- LiLaSe₂ [P2₁/c]: ML-r2SCAN+rVV10 hole mass 0.70 m_0
- La₀.₇₂Al₀.₂₈O₀.₈₃N₀.₄₅ glass: ML-r2SCAN+rVV10 (remark: a learned potential made the glass) modulus of elasticity 83 GPa
- Fe₂Si [Pnma], interchange of one Fe atom and one Si atom, charge: 0: ML-DFT-r2SCAN energy cost of swapping two nearby atoms 1.25 eV
- ReCu₂Hf₁₈N₁₂ [C2]: ML-DFT-r2SCAN shear modulus G 126 GPa
- Y5Mg4 [P63/mcm]: ML-DFT-r2SCAN ħω_p 1.99 eV
- amorphous Sb78Al22 oxide: ML-DFT-r2SCAN (remark: a learned potential made the glass) ΔE_form -2.03 eV/atom
- Ca5Au3 [I4/mcm], Au and Ca on each other's sites, charge: 0: ML-DFT-r2SCAN energy cost of swapping two nearby atoms 1.80 eV
- SrTiO₃(110) deposited on HgCdTe₂(001) [zincblende (100)]: ML-r2SCAN+rVV10 with HSE06 band edges valence band discontinuity ΔE_v (positive if higher in the film) -2.24 eV